These calculated values have been blurred a little, so none is exact.

Our approximate hybrid DFT (HSE06) estimate of the pair binding energy (> 0 is attractive) for neutral defects for the Si-Li pair (Si_Zn–Li_Zn) in wurtzite ZnO (remark: a level of Li_Zn(0) may be missing; Li_Zn probably holds its hole too weakly here) is about 3.4 eV.
Using approximate HSE06 + spin-orbit coupling, we find that the change in electron Schottky barrier height for S for Si in plane 3 (site 2, with 3 Ge and 1 Si as neighbours) at a contact of amorphous Ti0.50(Si,Ge)0.50 on Si0.5Ge0.5, wide sample 3 is -0.5 eV.
Approximate hybrid DFT (HSE06) predicts the metastable acceptor level (0/−1) above E_v for the F-Ba pair (F_O–Ba_Hf) in monoclinic HfO2 to be 1.6 eV.
Our approximate r²SCAN with HSE06 band edges estimate of the Schottky barrier to the conduction band for a Hf5Sn3/AlGaN2(0001) Schottky junction (remark: this method failed its lab check) is 0.39 eV.
Our approximate hybrid DFT (HSE06) estimate of the E(impurity at interface) − E(impurity in bulk Ge) for S substituting for Ge at the interface between GaAs and the Ge(110) substrate (areal density 1.46 × 10¹⁴ cm⁻²) (remark: another sort of site lies lower) is -0.4 eV.
Property: valence band offset (In2Se3-oct relative to BiOBr); system: monolayer BiOBr stacked on monolayer In2Se3-oct (remark: this method failed a lab check: barrier for holes); approximate r²SCAN+rVV10 with HSE06 band edges value: 1.07 eV.
Question: For Sb(0001)/1L SnO, what is the work of adhesion W_adh for rigid separation in approximate r²SCAN+rVV10? Answer: about 0.39 J/m^2.
Entry for Hf-ended HfB2(0001) (aluminium diboride type) with an Os(0001) overlayer: approximate r²SCAN+rVV10 work of separation = 6.27 J/m^2.
The approximate PBE0 result for the pair binding energy (> 0 is attractive) for C_N^-1 + Si_N^+1 ⇌ (C_N–Si_N)^0 of the Si-C pair (Si_N–C_N) in β-Si3N4 is about 2.54 eV.
Going by approximate DFT (r2SCAN), the E(solute at interface) − E(solute in bulk GaAs) for Mg substituting for Al or Ga at the Al0.5Ga0.5As/GaAs(001) interface (areal density 1.56 × 10¹⁴ cm⁻²) should be about 0.00 eV.
The approximate DFT (r2SCAN) value of the E_m in the (1 0 0) plane for interstitial S (S_i) diffusion in orthorhombic YF3 (Pnma, 2- charge state) is about 0.74 eV.
Approximate DFT (r2SCAN) metastable transition level (+6/+5) above E_v for the N-Al pair (N_O–Al_Si) in zircon-type ZrSiO4 (remark: Al_Si–N_O(+6) has rearranged away from the named sites; Al_Si–N_O(+6) may not be converged): 1.26 eV.
Our approximate DFT (r2SCAN) estimate of the pair binding energy (> 0 is attractive) for B_Si^+1 + La_Hf^0 ⇌ (B_Si–La_Hf)^+1 for the La-B pair (La_Hf–B_Si) in HfSiO4 (I4_1/amd) (remark: the host may rearrange around B_Si–La_Hf(+1)) is about 1.60 eV.
